Surrogate-model predictions

compound & space group & system & theory & remark & result \\
\hline
hexagonal La2O3 & - & Cl on O's site next to interstitial N & estimated HSE06 & shallow levels aren't counted & E(+5/+4) − E_VBM 0.39 eV \\
α-Al2O3 & - & one C atom in place of a host O atom and a single Li interstitial side by side & ML-predicted HSE06 & shallow levels aren't counted & energy of the +7/+5 transition above the valence band top 0.66 eV \\
4H-SiC & - & one Ge atom in place of a host C atom directly beside S on the C sublattice & surrogate HSE06 & shallow levels aren't counted & +2/+1 charge-state transition energy above the VBM 2.6 eV \\
HfZrO4 & Pc & S on the O site beside P in place of one Zr atom, an ordered alloy & ML-HSE06 & shallow levels aren't counted & +7/+5 thermodynamic level (from VBM) 0.86 eV \\
zinc-blende SiGe & F-43m & interstitial H next to interstitial Ni, an ordered alloy & ML-HSE06 & shallow levels aren't counted & +1/0 level relative to the VBM 0.43 eV \\
bixbyite In2O3 & - & first-neighbour pair formed by a single N atom replacing O and a single Ca atom replacing In & estimated HSE06 & shallow levels aren't counted & transition level above valence band (+4/+3) 0.89 eV \\
monoclinic HfO2 & - & substitutional P on the Hf site directly beside Si occupying one O site & estimated HSE06 & shallow levels aren't counted & thermodynamic -3/-5 level above the valence band 5.56 eV \\
alpha-GaN & - & La_Ga-Mn_Ga complex & ML-HSE06 & shallow levels aren't counted & (0/-1) level measured from the valence band maximum 1.84 eV \\
α-quartz SiO2 & - & substitutional carbon on the oxygen sublattice beside a beryllium atom occupying a silicon site & ML-predicted HSE06 & shallow levels aren't counted & transition level above valence band (0/-1) 4.85 eV \\
beta-Ga2O3 & C2/m & Ca_Ga substitution paired with a C_i interstitial & surrogate HSE06 & shallow levels aren't counted & 0/-1 ionization level above the VBM 3.64 eV \\
zinc-blende GaAs & - & 1NN complex of the Li_Ga substitutional defect with a single C interstitial & ML-estimated HSE06 & shallow levels aren't counted & transition level for +1/0 relative to the VBM 0.1 eV \\
wurtzite AlN & - & B-on-Al substitution with substitutional Na on the Al site as its nearest neighbour & ML-estimated HSE06 & shallow levels aren't counted & energy of the +1/0 transition above the valence band top 0.63 eV \\